ML-r²SCAN+rVV10 predicts that BaB2Te2S6 in P-1 has a hole mass of 1.12 m_e.